According to ML-r²SCAN with HSE06 band edges, the hydrogen interstitial (H_i) in CdSiAsP (No. 24) (remark: further charges may be stable) has a donor level (1+/0) above E_v of 1.3 eV.
According to ML-r²SCAN+rVV10, La2O3–BaO–HfO2 glass (50.4 mol% La2O3, 36.1 mol% BaO, 13.5 mol% HfO2) (remark: a learned potential made the glass) has an E of 65 GPa.
According to ML-r2SCAN meta-GGA, the (13-3) surface of MnSi2P4 (Cm) has a surface energy of 1.1 J/m².
At the ML-r2SCAN meta-GGA level, Sr4Y2NbSbN8 (No. 119) shows a static dielectric constant of 32.
According to ML-r²SCAN+rVV10, the Al(001)–berlinite-structured GaPO4(01−12) interface (remark: this method failed a lab check) has a W_sep of 1.0 J/m².
According to ML-r²SCAN+rVV10, Cs4UPu3S8 (No. 166) has an E_form of -1.9 eV per atom.
According to ML-r2SCAN meta-GGA, Ti5Ta2Rh (No. 42) has a bulk elastic modulus of 149 GPa.
At the ML-r²SCAN with HSE06's shift level, amorphous Al95Si5 oxynitride with 39% N (remark: a learned potential made the glass; this method failed a lab check) shows a predicted E_Tauc of 4.5 eV.
According to ML-r²SCAN+rVV10 on a learned potential's paths, migration of the lead interstitial in PbPt (No. 225) (ion charge: 2, path: the easiest) has a migration barrier E_m of 0.3 eV.
According to ML-r2SCAN meta-GGA, Fe4OF6 (No. 137) (calculated at 300 K) has an isotopically pure lattice thermal conductivity of 5 W/(m K).
According to ML-r2SCAN meta-GGA, Fr4SiSb8O24 (No. 174) has an isotopically pure average lattice thermal conductivity at 300 K (r2SCAN, BTE) of 2.8 W/(m K).
According to ML-r2SCAN meta-GGA, the YPdSi2 (041) surface (No. 63) has a ΔE_ads(CO) at the r²SCAN level of -1.1 eV.